In place of calculations or measurements, all entries below give a machine-learned model's estimate of what the named method would yield. Some random noise has been added.

Applied to Pb (001) on Fe2P-type Pd2Si (10-11) with oxygen at a coverage of 1.43 ML where the two meet (remark: not checked against measurements), surrogate r²SCAN gives the work of adhesion (energy per area to part the interface into relaxed surfaces, leaving the impurity where the energy is lower) as about 2.0 J m-2.
Surrogate r²SCAN | the interface between In (101) and HfO2 (001) (tetragonal zirconia type) containing 1.2e15 atoms/cm² of boron (remark: not checked against measurements) | relaxed separation energy per unit area | 0.2 J m-2
If surrogate r²SCAN is used for rock salt-type ZrN (001) covered first with oxygen impurities at 8.6e14 cm⁻² and then with Sn (100) (remark: not checked against measurements), the resulting work of adhesion (energy per area to part the interface into relaxed surfaces, leaving the impurity where the energy is lower) is about 0.1 J m-2.
Checked the surrogate r²SCAN film-substrate work of separation (including relaxation, with the impurity remaining on the surface where it is more stable) for Rh (001) on HfO2 (101) (tetragonal zirconia type) with a sheet density of 8.9e14 sulfur atoms per cm² trapped beneath the film (remark: not checked against measurements) and got 0.17 J m-2.
The value we adopt for the surrogate r²SCAN film-substrate work of separation (including relaxation, with the impurity remaining on the surface where it is more stable) of Bi (0001) on monoclinic tungsten trioxide-type WO3 (-101) with 5.3 atoms/nm² of carbon trapped beneath the film (remark: not checked against measurements) is 0.2 J m-2.
Applied to In2O3 (110) (bixbyite type) covered first with 13.8 atoms of carbon per square nanometre and then with Au (001) (remark: this method failed a lab check: a work of adhesion's change between two substrates), surrogate r2SCAN+rVV10 gives the relaxed work of adhesion as 1.0 J m-2.
For the work of adhesion (energy per area to part the interface into relaxed surfaces, leaving the impurity where the energy is lower) for an overlayer of Ta (110) on In2O3 (110) (bixbyite type) with nitrogen at a coverage of 1/3 ML at the buried interface (remark: this method failed a lab check: a work of adhesion's change between two substrates), the surrogate r2SCAN+rVV10 value is 2.2 J m-2.
We report the surrogate r2SCAN+rVV10 relaxed work of adhesion for Tl (0001) on anti-rutile-type Ti2N (110) with oxygen at 1 monolayer coverage between them (remark: this method has passed no lab check, and failed one on pairs that react) as 0.77 J m-2.
Using surrogate r2SCAN+rVV10, we find that the relaxed work of adhesion for NiAl (110)/rhombohedral oxyfluoride-type YOF (0001) with 4.0e14 fluorine atoms per square centimetre between film and substrate (remark: this method failed a lab check: a work of adhesion's change between two substrates) is 0.6 J m-2.
The surrogate r²SCAN result for the work of separation (relaxed, with the impurity staying on whichever surface gives the lower energy) of Pt (001) deposited over 5.7 atoms/nm² of fluorine on In2O3 (0001) (corundum type) (remark: not checked against measurements) is 0.48 J m-2.
Going by surrogate r2SCAN+rVV10, the relaxed work of separation (impurity left on the energetically preferred surface) for the V (110)/rhombohedral perovskite-type LaAlO3 (11-20) boundary decorated with 3.7 atoms of boron per square nanometre (remark: this method failed a lab check: a work of adhesion's change between two substrates) should be about 2.40 J m-2.
The work of separation that surrogate r²SCAN assigns to the interface between Bi (0001) and MnP-type NiSi (210) containing nitrogen at a coverage of 1.38 ML (remark: not checked against measurements) is 0.31 J m-2.
